Estimated by a model fitted to DFT

| Compound | Space group | System | Method | Result |
|---|---|---|---|---|
| alpha-Al2O3 | R-3c, rhombohedral | Sn–Ti complex (Sn_Al–Ti_Al) | ML-estimated HSE06 | binding energy (Fermi energy at mid-gap, positive = bound) 0.08 eV |
| rock salt NTi | - | Ti-vacancy-assisted migration of Ti-site B | ML-estimated r2SCAN | migration barrier 2.93 eV |
| HfZrO4 | Pc | S on O's site next to a vacancy of Hf, an ordered alloy | estimated HSE06 | binding energy (Fermi energy at the conduction band edge, positive = bound) 1.4 eV |
| cubic AsGa | - | Ge–C complex (Ge_Ga–C_i) | surrogate HSE06 | binding energy (neutral defects, positive = bound) 0.87 eV |